{"compound": "BiHgO2Cl", "space_group": "P21/m", "method": "ML-r²SCAN+D4", "static εr": 22}